Estimated by a model fitted to DFT

Compound	Space group	System	Functional	Result
cubic gallium(III) arsenide	-	Se_{As}-V_{Ga} complex	estimated HSE	pairing energy (Fermi energy at mid-gap, isolated defects minus complex) 1.39 eV
HfO2	Pca21	N on O's site next to interstitial Na	ML-estimated HSE	pairing energy (N_{O}^{-} + Na_{i}^{-} → (N_{O}-Na_{i})^{2-}, isolated defects minus complex) 0.09 eV
alpha-quartz SiO2	P3221	Sb on Si's site next to interstitial H	ML-predicted HSE	pairing energy (neutral defects, isolated defects minus complex) 3.9 eV
α-aluminium oxide	R-3c	I_{O}-N_{O} complex	ML-estimated HSE	pairing energy (Fermi energy at the conduction band edge, isolated defects minus complex) 0.05 eV
beta-gallia	-	Sr_{Ga}-V_{O} complex	surrogate HSE	pairing energy (Fermi energy at the conduction band edge, isolated defects minus complex) 0.54 eV
4H-SiC	P63mc	Sn on C's site next to interstitial C	ML-HSE	pairing energy (Sn_{C}^{0} + C_{i}^{+} → (Sn_{C}-C_{i})^{+}, isolated defects minus complex) 1.04 eV
wurtzite GaN	P63mc	Na on Ga's site next to interstitial Cr	surrogate HSE	pairing energy (Fermi energy at mid-gap, isolated defects minus complex) 2.93 eV
wurtzite aluminium nitride	P63mc	Ag_{Al}-Be_{Al} complex	ML-HSE	pairing energy (Ag_{Al}^{0} + Be_{Al}^{-} → (Ag_{Al}-Be_{Al})^{-}, isolated defects minus complex) 0.46 eV